These calculated values have been blurred a little, so none is exact

[approximate HSE06] hexagonal lanthanum oxide [P-3m1], substitutional Al on the La site next to interstitial O: E_bind (EF at midgap, positive = bound) = 0.69 eV
[approximate HSE06] HfZrO4 (HZO) [Pc], substitutional Al on the Zr site next to substitutional Sr on the Hf site, ordered alloy phase: E_bind (EF at the CBM, positive = bound) = -0.25 eV
[approximate HSE06] AlN (aluminum nitride), substitutional Ca on the Al site next to substitutional Ge on the Al site: E_bind (neutral pair from neutral constituents, positive = bound) = 5.18 eV
[approximate HSE06] quartz (silica) [P3_221], substitutional Ge on the Si site next to substitutional P on the Si site (remark: the host may rearrange around Ge_Si–P_Si(-1)): E_bind ((Ge_{Si}–P_{Si})^{-} formed from Ge_{Si}^{0} + P_{Si}^{-}, positive = bound) = 0.85 eV
[approximate HSE06] α-alumina, substitutional Ge on the Al site next to an O monovacancy (remark: Ge_Al–v_O(-3) can rearrange into a lower defect; Ge_Al–v_O can rearrange into a lower defect; some electrons of Ge_Al(-3) may be the host's own): E_bind (EF at the CBM, positive = bound) = 2.99 eV
[approximate HSE06] monoclinic hafnium oxide, substitutional Al on the Hf site next to substitutional F on the O site: E_bind ((Al_{Hf}–F_{O})^{0} formed from Al_{Hf}^{-} + F_{O}^{+}, positive = bound) = 0.69 eV
[approximate HSE06] C-type yttrium oxide, substitutional N on the O site next to a H interstitial defect: E_bind ((N_{O}–H_{i})^{3+} formed from N_{O}^{2+} + H_{i}^{+}, positive = bound) = -0.16 eV
[approximate HSE06] β-silicon nitride, substitutional Al on the Si site next to substitutional Hf on the Si site (remark: some electrons of Al_Si–Hf_Si(-2) may be the host's own): E_bind ((Al_{Si}–Hf_{Si})^{2-} formed from Al_{Si}^{-} + Hf_{Si}^{-}, positive = bound) = -0.42 eV
[approximate HSE06] wurtzite ZnO [P63mc], Mg on Zn's site next to Mg on Zn's site: E_bind ((Mg_{Zn}–Mg_{Zn})^{0} formed from Mg_{Zn}^{0} + Mg_{Zn}^{0}, positive = bound) = 0.24 eV
[approximate HSE06] Si (silicon), B–vacancy pair (remark: the host may rearrange around v_Si(-2)): E_bind (EF at the CBM, positive = bound) = -0.81 eV
[approximate HSE06] HfSiO4 (hafnium silicate) [I4_1/amd], substitutional Ti on the Hf site next to substitutional Y on the Hf site: E_bind (EF at the VBM, positive = bound) = 0.9 eV
[approximate HSE06] Si2N2O [Cmc21], Al on Si's site next to F on O's site: E_bind ((Al_{Si}–F_{O})^{0} formed from Al_{Si}^{-} + F_{O}^{+}, positive = bound) = 1.85 eV
[approximate HSE06] 4H-silicon carbide, C-on-Si antisite next to substitutional Sc on the Si site: E_bind ((C_{Si}–Sc_{Si})^{-} formed from C_{Si}^{0} + Sc_{Si}^{-}, positive = bound) = 0.46 eV
[approximate HSE06] c-indium oxide, indium–oxygen divacancy (remark: the host may rearrange around v_In–v_O(+2)): E_bind ((V_{In}–V_{O})^{2+} formed from V_{In}^{0} + V_{O}^{2+}, positive = bound) = 1.2 eV
[approximate HSE06] diamond-cubic Ge [Fd-3m], S on Ge's site next to interstitial H: E_bind (EF at the CBM, positive = bound) = 1.11 eV
[approximate HSE06] hexagonal boron nitride, boron–nitrogen divacancy (remark: v_B can rearrange into a lower defect): E_bind ((V_{B}–V_{N})^{0} formed from V_{B}^{-} + V_{N}^{+}, positive = bound) = 4.46 eV
[approximate HSE06] zinc-blende ZnSe [F-43m], vacancy of Se next to interstitial H: E_bind ((V_{Se}–H_{i})^{+} formed from V_{Se}^{0} + H_{i}^{+}, positive = bound) = 2.08 eV
[approximate HSE06] monoclinic zirconia [P2_1/c], substitutional Nb on the Zr site next to a H interstitial defect: E_bind ((Nb_{Zr}–H_{i})^{2+} formed from Nb_{Zr}^{+} + H_{i}^{+}, positive = bound) = -0.01 eV
[approximate HSE06] InGaZnO4 (IGZO) [P2/m], substitutional Mg on the Zn site next to an O monovacancy, ordered alloy phase: E_bind ((Mg_{Zn}–V_{O})^{2+} formed from Mg_{Zn}^{0} + V_{O}^{2+}, positive = bound) = -0.21 eV
[approximate HSE06] rhombohedral LaAlO3 [R-3c], F on O's site next to Si on Al's site: E_bind (neutral pair from neutral constituents, positive = bound) = 0.03 eV
[approximate HSE06] monoclinic gallium oxide, substitutional In on the Ga site next to substitutional Li on the Ga site (remark: the host may rearrange around In_Ga–Li_Ga(+2)): E_bind ((In_{Ga}–Li_{Ga})^{2+} formed from In_{Ga}^{0} + Li_{Ga}^{+} + h⁺, positive = bound) = 0.26 eV
[approximate HSE06] CdTe (cadmium telluride), substitutional Br on the Te site next to a Cd monovacancy: E_bind (neutral pair from neutral constituents, positive = bound) = 1.35 eV
[approximate HSE06] zinc-blende SiGe [F-43m], B on Ge's site next to a vacancy of Ge, an ordered alloy (remark: B_Ge–v_Ge(0) can rearrange into a lower defect; v_Ge(0) can rearrange into a lower defect): E_bind ((B_{Ge}–V_{Ge})^{0} formed from B_{Ge}^{-} + V_{Ge}^{0} + h⁺, positive = bound) = 0.55 eV
[approximate HSE06] ZnTe [F-43m], N on Te's site next to a vacancy of Zn (remark: N_Te–v_Zn can rearrange into a lower defect): E_bind (EF at the CBM, positive = bound) = -1.21 eV
[approximate HSE06] α-quartz germanium dioxide, substitutional Al on the Ge site next to substitutional Y on the Ge site (remark: Al_Ge–Y_Ge can rearrange into a lower defect; Y_Ge can rearrange into a lower defect): E_bind ((Al_{Ge}–Y_{Ge})^{-} formed from Al_{Ge}^{-} + Y_{Ge}^{0}, positive = bound) = 0.3 eV
[approximate HSE06] zinc-blende GaAs [F-43m], Mg on Ga's site next to O on As's site: E_bind (neutral pair from neutral constituents, positive = bound) = 2.68 eV
[approximate HSE06] cubic diamond (carbon), substitutional B impurity next to a substitutional O impurity: E_bind ((B_{C}–O_{C})^{+} formed from B_{C}^{-} + O_{C}^{2+}, positive = bound) = 3.38 eV
[approximate HSE06] tetragonal tin monoxide, substitutional Ga on the Sn site next to an O monovacancy: E_bind ((Ga_{Sn}–V_{O})^{-} formed from Ga_{Sn}^{-} + V_{O}^{0}, positive = bound) = 0.25 eV
[approximate HSE06] GaN (gallium nitride), substitutional Al on the Ga site next to substitutional S on the N site: E_bind (EF at the CBM, positive = bound) = 0.05 eV
[approximate HSE06] cubic calcium fluoride, substitutional Na on the Ca site next to substitutional Na on the Ca site: E_bind (neutral pair from neutral constituents, positive = bound) = -0.01 eV
[approximate HSE06] zinc-blende ZnS [F-43m], Cl on S's site next to a vacancy of Zn: E_bind (neutral pair from neutral constituents, positive = bound) = 3.34 eV